Estimates for ideal, clean interfaces

rhombohedral NaRhO2(0001)/cubic ZnS(110) interface; surrogate r2SCAN+rVV10; work of separation per unit area 0.59 J m⁻²
Ta-ended TaN(10−11) (tungsten carbide structure)/Ni(111) interface; surrogate r2SCAN+rVV10 (remark: this method has passed no lab check, and failed one on pairs that react); interface separation energy 4.58 J m⁻²
face-centered cubic Al(100)/Pu2C3-type Y2C3(110) interface; surrogate r2SCAN+rVV10; work of separation per unit area 2.01 J m⁻²
Cmcm VB(111) on Pmmn TaNi3(100); surrogate r2SCAN+rVV10; work of separation per unit area 4.7 J m⁻²
P6222 NbSi2(10-10) on Fm-3m Al(100); surrogate r2SCAN+rVV10; work of separation per unit area 2.59 J m⁻²
tetragonal TiAl(101)/orthorhombic GeSe(100) interface; surrogate r2SCAN+rVV10 (remark: this method failed a lab check: work of separation); work of separation per unit area 1.58 J m⁻²
cubic LaRh2(110)/cubic TmAu(110) interface; surrogate r2SCAN+rVV10; work of separation per unit area 2.97 J m⁻²
tetragonal Mo2N(101)/orthorhombic Cu3Sn(021) interface; surrogate r2SCAN+rVV10; work of separation per unit area 4.05 J m⁻²
C49 HfGe2(001)/hexagonal YSi2(11-20) interface; surrogate r2SCAN+rVV10; work of separation per unit area 1.6 J m⁻²
YTaO4(−111) (M′-fergusonite structure)/Y(0001) interface; surrogate r2SCAN+rVV10 (remark: this method failed a lab check: a work of adhesion's change between two substrates); interface separation energy 1.87 J m⁻²
tetragonal TaRu(110)/hexagonal AuSn(0001) interface; surrogate r2SCAN+rVV10; work of separation per unit area 2.92 J m⁻²
tetragonal Nb5Ge3(110)/pyrite-type PdAs2(110) interface; surrogate r2SCAN+rVV10; work of separation per unit area 3.33 J m⁻²
Y2SiO5(−111) (X2 oxyorthosilicate structure)/Cu(001) interface; surrogate r2SCAN+rVV10 (remark: this method failed a lab check: a work of adhesion's change between two substrates); interface separation energy 1.06 J m⁻²
orthorhombic Pt2Ge3(201)/hexagonal CdS(11-20) interface; surrogate r2SCAN+rVV10 (remark: this method failed a lab check: work of separation); work of separation per unit area 0.84 J m⁻²
CrB-type TaB(111)/orthorhombic K2PtS2(011) interface; surrogate r2SCAN+rVV10 (remark: this method failed a lab check: work of separation); work of separation per unit area 0.94 J m⁻²
L12 VRh3(100)/CsCl-type PrMg(100) interface; surrogate r2SCAN+rVV10; work of separation per unit area 3.96 J m⁻²
cubic spinel ZnAl2S4(110)/tetragonal PtS(101) interface; surrogate r2SCAN+rVV10; work of separation per unit area 1.1 J m⁻²
cubic HoTl(111)/cubic ZrMo2(111) interface; surrogate r2SCAN+rVV10; work of separation per unit area 3.77 J m⁻²
cubic TaC(100)/orthorhombic AgCuS(110) interface; surrogate r2SCAN+rVV10 (remark: this method failed a lab check: work of separation); work of separation per unit area 1.11 J m⁻²
orthorhombic PtGe2(010)/cubic Rb2Se(111) interface; surrogate r2SCAN+rVV10 (remark: this method failed a lab check: work of separation); work of separation per unit area 0.35 J m⁻²
cubic Ir(110)/tetragonal Ta3B2(110) interface; surrogate r2SCAN+rVV10; work of separation per unit area 6.01 J m⁻²
monoclinic Ni3Sn4(001)/β-Co(111) interface; surrogate r2SCAN+rVV10; work of separation per unit area 2.92 J m⁻²
cubic YPd3(100)/tetragonal Cu2HgGeS4(001) interface; surrogate r2SCAN+rVV10 (remark: this method failed a lab check: work of separation); work of separation per unit area 2.44 J m⁻²
tetragonal ZrSiSe(001)/Co2Si-type Ni2Ge(100) interface; surrogate r2SCAN+rVV10; work of separation per unit area 1.26 J m⁻²